Compound  Symmetry  Theory  Absorption threshold for vertical transitions at α = 1 μm⁻¹ [eV]
BaSn(PO4)2  P3m1  ML-r2SCAN shifted to the HSE06 gap  6.41
Cd₂In₄Sn₂AsP₇  Cm, no. 8  ML-r2SCAN+rVV10 shifted to the HSE06 gap  1.10